Rough figures, taken from calculations and perturbed at random.

Within approximate DFT (r2SCAN), the upper bound to the energy barrier for migration in three dimensions for Ge interstitial migration in hexagonal La2O3 (P-3m1, trigonal, q = 0) (remark: The lowest form's or the saddle's largest moves, in the smaller cell and then in HSE06, add up to over 0.8 Å, so HSE06's value is less sure) comes to 1.20 eV.
Modelling the Ni host with Cl solute at T = 750 K with approximate DFT (r2SCAN), one finds that the GB segregation free energy is -1.19 eV.
When the 2D heterostructure MoTe2/PtSeS is treated with approximate r²SCAN+rVV10 with HSE06 band edges, the barrier height for electrons going from PtSeS to MoTe2 is about 0.33 eV.
The approximate r²SCAN (VASP, relaxed) electron injection barrier shift for In substituting for Si in atomic layer 3 of the interface between amorphous Ti0.50Si0.50 and Si (site 4, coordinated by 1 Ti and 4 Si, sample 2) is 0.32 eV.
Entry for the (Zr_{Al} + Hf_{Al}) complex in corundum (Al2O3): approximate hybrid DFT (HSE06) E_bind (energy released on pairing) for neutral defects = 1.5 eV.
The approximate hybrid DFT (HSE06) metastable ε(3+/2+) − Ev for a V_{As} center in zinc-blende AlAs (F-43m, cubic) is about 0.02 eV.
For the ε(1−/2−) − Ev for a V_{In} center in cubic InP (F-43m, cubic) (remark: v_In can rearrange into a lower defect), the approximate DFT (r2SCAN) value is 0.13 eV.
System: As in place of Ge or Si at the interface of Si0.75Ge0.25 on Si(001) (1.69×10¹⁴ per cm²) (remark: the alloy is an ordered stand-in); functional: approximate DFT (r2SCAN); energy for Ge-site substitution in the second Si0.75Ge0.25 atomic layer with respect to the main interfacial site: about 0.01 eV.
The approximate r²SCAN+rVV10 with HSE06 band edges Schottky barrier to the valence band for SiC(110) [F-43m] with a trigonal Sb2Te(0001) overlayer (remark: this method failed a lab check: a barrier's change between two metals on one substrate) is 2.06 eV.
For Si on Zr's site next to Sr on Zr's site in monoclinic ZrO2 (P21/c) (remark: the host may rearrange around Si_Zr–Sr_Zr(0)), we find the approximate PBE0 ε(0/2−) − Ev to be about 2.21 eV.
